ML-r²SCAN+D3 predicts that Te0.35Ge0.2As0.18Se0.16Si0.11 glass (remark: a learned potential made the glass) has a predicted gap without tail states of 1.20 eV. ML-r²SCAN+rVV10 predicts that amorphous Si85Ba8Hf5Zn2 oxynitride with 18% N (remark: a learned potential made the glass) has a Young's modulus of 84 GPa. ML-r²SCAN+rVV10 gives Bi2In9Ta14P5 [Pmm2] a shear modulus of 60 GPa. ML-r2SCAN gives amorphous Fe78B11Ta6Hf5 (remark: a learned potential made the glass; the modulus is about 15% above a fully relaxed glass's) a Young's modulus of 150 GPa. ML-r²SCAN+rVV10 predicts that the dilute limit of Sn doping in Sb [R-3m] has a heat of solution from its element of 0.05 eV. ML-HSE06 + SOC gives the interface of Si with Hg0.1875Zn0.8125S0.6875Se0.125Te0.1875 (substrate: Si0.71875Ge0.28125(001)) (remark: this method failed a lab check) an electron barrier from the first layer into the second of 0.18 eV. ML-r2SCAN predicts that Bi14Cd7Cs30P3 [I4/mmm] has a bulk modulus of 11.7 GPa. ML-r2SCAN predicts that Cu alloyed with P (T = 900 K) has a free energy of segregation to grain boundaries of -0.83 eV.